{"formula": "monoclinic Ba3La8In18Sb3", "sg": "C2, #5", "xc": "ML-r²SCAN", "free-carrier plasma frequency [eV]": 1.9}
{"formula": "monoclinic Mg8Au2Ir", "sg": "C2/m, #12", "xc": "ML-r²SCAN+rVV10", "free-carrier plasma frequency [eV]": 5.3}